These calculated values have been blurred a little, so none is exact

{"formula": "monoclinic HfO2", "case": "Ti_Hf substitution next to an extra, interstitial H atom", "xc": "approximate HSE06", "pair binding energy for a Fermi level at the host's own trapped hole's level [eV]": 0.04}
{"formula": "beta-Ga2O3", "sg": "C2/m", "case": "Hf on Ga's site next to Zn on Ga's site", "xc": "approximate HSE06", "neutral-state association energy [eV]": 3.74}
{"formula": "monoclinic ZrO2", "sg": "P21/c", "case": "magnesium substituting for zirconium next to a titanium atom occupying a zirconium site", "xc": "approximate HSE06", "remark": "the host may rearrange around Mg_Zr–Ti_Zr(+2); the host may rearrange around Mg_Zr(+1)", "binding energy of the complex formed via Mg_Zr(+1) + Ti_Zr(+1) → Mg_Zr–Ti_Zr(+2) [eV]": -0.33}
{"formula": "4H-SiC", "case": "pair made of a vanadium-on-Si substitution and a S-on-C substitution", "xc": "approximate hybrid DFT (HSE06)", "E_bind (positive = bound) for (S_{C}–vanadium_{Si})^•• formed from S_{C}^•• + vanadium_{Si}^× [eV]": 0.53}